Hint: Ca2ZnFe2Se2O2 has an ML-estimated bandgap of 1.52 eV.
The ML-estimated melting point of Tm2SrSe4 is 1900 K (room temperature).